Formula, Functional, Remark, Valence offset (film less substrate) [eV]
"KNdS2(0001) [R-3m]/Sr4P2O(101) [I4/mmm] interface, lattice match 3", ML-r2SCAN+rVV10 with HSE06 band edges, 4f levels left out, -1.89
Rb2O(100) [Fm-3m]/CaAgAs(10-10) [P-62m] interface, ML-r2SCAN+rVV10 with HSE06 band edges, -, -1.46
YPtSb(110) [F-43m]/SrNb2O6(011) [P21/c] interface, ML-r2SCAN+rVV10 with HSE06 band edges, -, 4.20
CaS(100) [Fm-3m]/GaSe(0001) [P63/mmc] interface, ML-r2SCAN+rVV10 with HSE06 band edges, -, 0.06